Machine-learning estimates, not calculations

{"compound": "Fm-3m Rh(111) on Fm-3m LiBr(100)", "method": "ML-r2SCAN+rVV10", "remark": "this method failed a lab check: work of separation", "work of interfacial separation [J m-2]": 0.65}
{"compound": "cubic CoSi2 (110) covered by hexagonal YGa2 (0001)", "method": "ML-r2SCAN+rVV10", "work of interfacial separation [J m-2]": 3.1}
{"compound": "NiAs-type RhTe (10-10) covered by orthorhombic Pd2B (010)", "method": "ML-r2SCAN+rVV10", "work of interfacial separation [J m-2]": 1.52}
{"compound": "cubic Ir (110) covered by rhombohedral Pd20Te7 (11-20)", "method": "ML-r2SCAN+rVV10", "work of interfacial separation [J m-2]": 3.74}
{"compound": "Zr (0001)/α-cristobalite-structured SiO2 (001) interface", "method": "ML-r2SCAN+rVV10", "remark": "this method failed a lab check: a work of adhesion's change between two substrates", "work of separation (WoS) [J m-2]": 3.17}
{"compound": "Y (0001)/Ni2Si (210) interface", "method": "ML-r2SCAN+rVV10", "remark": "this method has passed no lab check, and failed one on pairs that react", "work of separation (WoS) [J m-2]": 3.53}
{"compound": "P-62m Pd2Si(0001) on Pnma SrZnO2(001)", "method": "ML-r2SCAN+rVV10", "remark": "this method failed a lab check: work of separation", "work of interfacial separation [J m-2]": 1.75}
{"compound": "tetragonal ZnSnAs2 (110) covered by cubic CaS (100)", "method": "ML-r2SCAN+rVV10", "work of interfacial separation [J m-2]": 0.55}
{"compound": "I4/mmm Y2BiO2(103) on Pnma Nb2C(201)", "method": "ML-r2SCAN+rVV10", "work of interfacial separation [J m-2]": 2.16}
{"compound": "rhombohedral NaInS2 (10-11) covered by body-centered cubic V (100)", "method": "ML-r2SCAN+rVV10", "remark": "this method failed a lab check: work of separation", "work of interfacial separation [J m-2]": 2.55}
{"compound": "monoclinic BaBiO3 (111) covered by bct In (101)", "method": "ML-r2SCAN+rVV10", "remark": "this method failed a lab check: work of separation", "work of interfacial separation [J m-2]": 1.57}
{"compound": "Sr (111)/N-terminated Ti3AlN (001) interface", "method": "ML-r2SCAN+rVV10", "remark": "this method has passed no lab check, and failed one on pairs that react", "work of separation (WoS) [J m-2]": 1.27}